Hf2BiS in #194 by ML-DFT-r2SCAN → K0 115 GPa
YGa3B in #99 by ML-DFT-r2SCAN → intrinsic resistivity at 300 K 19.7 μΩ-cm
Sc4Al2Fe3Ag3Pt5 in #12 by ML-DFT-r2SCAN → estimated energy gap 0.00 eV
amorphous In72Ga11W10Sn7 oxide by ML-r2SCAN+rVV10 (remark: a learned potential made the glass) → E_form -1.87 eV atom⁻¹
Th8PdRh2Au2Se10 in P-4 by ML-r2SCAN+rVV10 → K0 96 GPa
two-layer NbIrTe4 slab by ML-r2SCAN+rVV10 (remark: this method failed a lab check) → W_sep 0.364 J/m2
TaC(100)/single-layer ZrNCl contact by ML-r2SCAN+rVV10 with HSE06 band edges (remark: this method failed a lab check) → Schottky barrier height for electrons 0.03 eV
Pt3ZnU in R-3m by ML-DFT-r2SCAN → shear elastic modulus 59 GPa
Si(001) with a ScH2 overlayer, with In segregated at the interface by ML-DFT-r2SCAN → specific interface energy γi 0.81 J/m2
Li2B2Se5 in #15, paired B-on-Li and Li-on-B antisites, charge: 0 by ML-DFT-r2SCAN → formation energy of a close antisite pair 2.36 eV
Ca3HgZnAs2S2 in #160, neutral sulfur-site vacancy (VS), sulfur-rich environment by ML-r2SCAN+rVV10 → defect formation energy 4.85 eV
ScIrIn in Pnma by ML-DFT-r2SCAN → intrinsic resistivity at 300 K 40.3 μΩ-cm
Mo alloyed with K (T = 500 K) by ML-DFT-r2SCAN → free energy of grain boundary segregation -2.30 eV
MgRu2 in #194, neutral magnesium-site vacancy (VMg), magnesium-rich environment by ML-DFT-r2SCAN → defect formation energy 2.65 eV
Sr3Mg2Cu2As4 in #164, T = 300 K by ML-DFT-r2SCAN → lattice thermal conductivity without isotope scattering 4.0 W m-1 K-1
K3TlNp2S6 in #12 by ML-DFT-HSE06 → optical permittivity ε_opt 5.51
Ag(001) on YOF(0001) (rhombohedral oxyfluoride structure) by ML-r2SCAN+rVV10 (remark: this method failed a lab check) → ideal work of separation 0.44 J/m2
Ba5P2O2 in #123 by ML-DFT-r2SCAN → optical permittivity ε_opt 6.81
BaAuIn3 in #107 by ML-DFT-r2SCAN → shear elastic modulus 23.4 GPa
CaMg2Sb2(0001) [P-3m1] on a CaS(100) [Fm-3m] substrate, coincidence cell 2 by ML-r2SCAN+rVV10 (remark: this method failed a lab check) → ideal work of separation 0.68 J/m2
SrZr2Cu6Ge6 in #139 by ML-DFT-r2SCAN → K0 113 GPa
ZnSnSbAs in Cc by ML-r2SCAN+rVV10 → effective mass of a hole (m*h) 0.241 m₀
amorphous Ta0.37Al0.33Ti0.24Si0.06O2.02 by ML-r2SCAN+rVV10 (remark: a learned potential made the glass) → mass density (ρ) 5.36 g/cc
BaCa2MoN4 (100) surface in #61, from the bulk band edges by ML-DFT-r2SCAN → VBM depth below vacuum 3.44 eV
Sn in I41/amd, dilute Ba solute by ML-DFT-r2SCAN → heat of solution with respect to the pure elemental solute -1.16 eV
PbY2PdO5 (11-21) surface in #156 by an ML model of the study of adsorption in HSE06+D4 (starting from r2SCAN's structures) → energy of adsorption of hydrogen from D4-corrected HSE06 -1.29 eV
amorphous Ta45Ga34Si21 oxide by ML-DFT-r2SCAN (remark: a learned potential made the glass) → estimated E_gap (incl. tail states) 3.79 eV
ScAl3Tl4S9 in #190 by ML-DFT-r2SCAN → optical permittivity ε_opt 6.32
SrLaSnPO7 in #74 by ML-DFT-r2SCAN → K0 160 GPa
BaTiO3/Ba0.5Pb0.5SnO3 on Ba0.5Pb0.5SnO3(001) by an ML model of a dielectric-dependent hybrid+SOC (remark: this method failed a lab check) → ΔEc (Ba0.5Pb0.5SnO3 relative to BaTiO3) -0.34 eV
Sr3Ag2Cu (10-12) surface in #164 by ML-DFT-r2SCAN → electron work function 2.57 eV
Ba3W2O3N4 in #42 by ML-DFT-HSE06 → estimated energy gap 1.89 eV